Machine-learning estimates, not calculations

With ML-predicted DFT-HSE06, we obtain for In on Ti's site next to P on O's site in anatase TiO2 (I41/amd) (remark: shallow levels aren't counted) a transition level above valence band (+6/+4) of 1.87 eV. With ML-DFT-HSE06, we obtain for P at the O position neighboring an interstitial N atom in orthorhombic HfO2 (hafnium dioxide) (Pca21) (remark: shallow levels aren't counted) a transition level above valence band (0/-2) of 3.38 eV. Calculations on Se at the C position neighboring a C vacancy defect in 4H-carborundum with estimated DFT-HSE06 (remark: shallow levels aren't counted) yield a transition level above valence band (+1/0) of 1.86 eV. With ML-DFT-HSE06, we obtain for Si at the As position neighboring Y at the Ga position in GaAs (gallium(III) arsenide) (remark: shallow levels aren't counted) a transition level above valence band (0/-1) of 0.24 eV.